Machine-learning estimates for possibly hypothetical materials:

- BaMnSi3O9 (P-6c2): ML-r2SCAN+U shifted to the HSE06 gap refractive index for 589 nm light polarised normal to the c axis 1.8
- La2In3BO9 (P-6c2): ML-r2SCAN shifted to the HSE06 gap refractive index for 589 nm light polarised normal to the c axis 2.0
- Pb3Al3RuSi2O14 (P321): ML-r2SCAN shifted to the HSE06 gap refractive index for 589 nm light polarised normal to the c axis 2.0
- Ni2GeSb4S10 (P42/mbc): ML-r2SCAN+rVV10 shifted to the HSE06 gap refractive index for 589 nm light polarised normal to the c axis 3.5
- NH4Be2(TlO3)F2 (R3): ML-r2SCAN+rVV10 shifted to the HSE06 gap refractive index for 589 nm light polarised normal to the c axis 1.8
- Ba2AlAsS6 (R-3m): ML-r2SCAN shifted to the HSE06 gap refractive index for 589 nm light polarised normal to the c axis 3.0
- Rb3AuS2 (R-3c): ML-r2SCAN+rVV10 shifted to the HSE06 gap refractive index for 589 nm light polarised normal to the c axis 1.8
- ULaAsO6 (P312): ML-r2SCAN shifted to the HSE06 gap refractive index for 589 nm light polarised normal to the c axis 2.2